Values estimated by a neural network for known or invented materials

ML-r²SCAN run on PrCo₄B (P6/mmm) finished: absorptive part of the interband relative permittivity at 1.25 eV = 36.1
ML-r²SCAN run on La₆AlSi₆Au (Pmn2₁) finished: reflectance at the dip minimum = 44.0 %
ML-r²SCAN+U run on NaCu₂H₃Te₂O₁₀ (C2/m) finished: paramagnetic Curie temperature θp = -19 K
ML-r²SCAN+rVV10 shifted to the HSE06 gap run on Cs₆ZnH₂Au₃Br₇ (C2/m) finished: ideal solar conversion efficiency of a 0.5 micron thick PV cell without phonon-assisted absorption = 0.8 %